Within ML-r2SCAN+rVV10 with HSE06 band edges, a Ge2ON2(100) (Cmc21)/CsPbF3(100) (Pm-3m) junction is found to have a valence band discontinuity ΔEv (positive if higher in the film) of -2.84 eV. Within ML-HSE06 + spin-orbit coupling, the AlGaSb (Al content 75%)/In0.4375Ga0.5625P0.4375Sb0.5625 heterojunction, coherently strained to (001)-oriented InP (remark: this method failed a lab check) is found to have a valence band discontinuity ΔEv (positive if higher in the first layer) of 0.11 eV. The (001) surface of NaLi2BO3 (Pmmn) (from the bulk band edges) was studied in ML-DFT-r2SCAN, where its ionization potential equals 4.36 eV. Within ML-DFT-r2SCAN, AlN(10-10) contacted by PSi is found to have a specific interfacial energy of 1.93 J/m². Within ML-HSE06 + spin-orbit coupling, the SiGe (Ge content 53.125%)/SiGe (Ge content 25%) heterojunction, coherently strained to (001)-oriented Si0.625Ge0.375 (remark: this method failed a lab check) is found to have a valence band discontinuity ΔEv (positive if higher in the first layer) of 0.24 eV. Within ML-DFT-r2SCAN, Si0.75Zr0.25OxNy glass (N/(N+O) = 0.33) (remark: a learned potential made the glass) is found to have a DC dielectric constant of 8.8. C4H5ON2I (P-1) was studied in ML-r2SCAN+rVV10, where its effective mass of holes equals 3.9 mₑ. Within ML-DFT-HSE06, monoclinic beryllium niobium fluoride BeNb3F18 (No. 4) is found to have a predicted energy band gap of 3.40 eV. Hf2ZrO (Cc) was studied in ML-DFT-r2SCAN, where its ρ(300 K) equals 54 uOhm cm. Within ML-DFT-r2SCAN, a (0001) slab of rhombohedral Mg-Fe-Co-Sn compound MgFe3Co8Sn4 (No. 166) is found to have a surface energy γ of 1.66 J/m². Within ML-DFT-HSE06, a (0001) slab of trigonal B2O3 (boron oxide) (No. 164) (from the bulk band edges) is found to have an ionization potential of 9.06 eV. the InAsP (P content 62.5%)/AlGaSb (Al content 43.75%) heterojunction, coherently strained to (110)-oriented InP was studied in ML-HSE06 + spin-orbit coupling (remark: this method failed a lab check), where its conduction band discontinuity ΔEc (positive if higher in the second layer) equals 0.60 eV.